Estimated by a model fitted to DFT

Pd(111) on Ga2O3(010) (β-gallia structure)
functional: ML-predicted r²SCAN+rVV10
remark: this method failed a lab check: a work of adhesion's change between two substrates
work of separation: 1.82 J/m²

hexagonal NbSi₂(0001) on a bcc Li(111) substrate
functional: ML-predicted r²SCAN+rVV10
work of separation: 2.17 J/m²

cubic FeRh(100) on a monoclinic Ni₃Sn₄(100) substrate
functional: ML-predicted r²SCAN+rVV10
work of separation: 3.77 J/m²

hexagonal Ti(101̄1) on a tetragonal FePt(001) substrate
functional: ML-predicted r²SCAN+rVV10
work of separation: 6.28 J/m²

P3121 IrGe4(10-11) on Fm-3m SnF3(100)
functional: ML-predicted r²SCAN+rVV10
remark: this method failed a lab check: work of separation
work of separation: 0.41 J/m²

tetragonal Ta₃B₂(100) on a TiSi₂(001) [Cmcm] substrate
functional: ML-predicted r²SCAN+rVV10
work of separation: 3.68 J/m²

orthorhombic Cu₂GeTe₃(101) on an orthorhombic K₂S₃(110) substrate
functional: ML-predicted r²SCAN+rVV10
remark: this method failed a lab check: work of separation
work of separation: 0.44 J/m²

trigonal SrSb₂O₆(112̄0) on a β-PbF₂(111) substrate
functional: ML-predicted r²SCAN+rVV10
work of separation: 1.2 J/m²